Learned estimates of DFT results for real and hypothetical materials (not calculations)

[ML-r²SCAN] CaNi2Sb2 (space group No. 139): reflectance at 633 nm = 45.9 %